Approximate values: calculated results with some random noise added.

For Nb migration by the vacancy mechanism in Ta (Im-3m, bcc, on Ta's site, paired with a vacancy of Ta), the approximate DFT-r2SCAN solute–vacancy binding energy E<sub>b</sub> (E<sub>b</sub> > 0 for attraction) is -0.05 eV.
This section concerns Cu migration by the vacancy mechanism in Au (Fm-3m, fcc, on Au's site, paired with a vacancy of Au), whose solute–vacancy binding energy E<sub>b</sub> (E<sub>b</sub> > 0 for attraction) in approximate DFT-r2SCAN is about 0.05 eV.
The entry for Ga migration by the vacancy mechanism in Ni (Fm-3m, fcc, on Ni's site, paired with a vacancy of Ni) records the approximate DFT-r2SCAN solute–vacancy binding energy E<sub>b</sub> (E<sub>b</sub> > 0 for attraction) as 0.18 eV.
Entry for vacancy-assisted diffusion of substitutional cobalt on nickel sites in Ni: approximate DFT-r2SCAN solute–vacancy binding energy E<sub>b</sub> (E<sub>b</sub> > 0 for attraction) = about -0.1 eV.
The table lists the approximate DFT-r2SCAN solute–vacancy binding energy E<sub>b</sub> (E<sub>b</sub> > 0 for attraction) for Al migration by the vacancy mechanism in Ag (Fm-3m, fcc, on Ag's site, paired with a vacancy of Ag) as about 0.02 eV.
Q: What is the approximate DFT-r2SCAN solute–vacancy binding energy E<sub>b</sub> (E<sub>b</sub> > 0 for attraction) for vacancy-assisted diffusion of substitutional palladium on ruthenium sites in Ru? A: 0.27 eV.
For vacancy-assisted diffusion of substitutional cobalt on niobium sites in Nb, the solute–vacancy binding energy E<sub>b</sub> (E<sub>b</sub> > 0 for attraction) expected from approximate DFT-r2SCAN is about 0.3 eV.
The value we adopt for the approximate DFT-r2SCAN solute–vacancy binding energy E<sub>b</sub> (E<sub>b</sub> > 0 for attraction) of vacancy-assisted diffusion of substitutional tungsten on molybdenum sites in Mo is 0.1 eV.
Approximate DFT-r2SCAN puts the solute–vacancy binding energy E<sub>b</sub> (E<sub>b</sub> > 0 for attraction) for Ti migration by the vacancy mechanism in Ir (Fm-3m, fcc, on Ir's site, paired with a vacancy of Ir) at -0.26 eV.
The approximate DFT-r2SCAN number for the solute–vacancy binding energy E<sub>b</sub> (E<sub>b</sub> > 0 for attraction) of vacancy-assisted diffusion of substitutional ruthenium on tantalum sites in bcc Ta (Im-3m) is about 0.25 eV.
Evaluating the solute–vacancy binding energy E<sub>b</sub> (E<sub>b</sub> > 0 for attraction) for vacancy-assisted diffusion of substitutional titanium on gold sites in Au with approximate DFT-r2SCAN gives about 0.05 eV.
For reference, the approximate DFT-r2SCAN solute–vacancy binding energy E<sub>b</sub> (E<sub>b</sub> > 0 for attraction) for vacancy-assisted diffusion of substitutional aluminum on silver sites in Ag is 0.1 eV.
